ML estimates for known or invented materials (not calculations):

ML-r²SCAN with HSE06 band edges run on TiSnO4 in I4_1md, Nb_Sn (remark: further charges may be stable) finished: transition level above valence band (0/-1) = 3.5 eV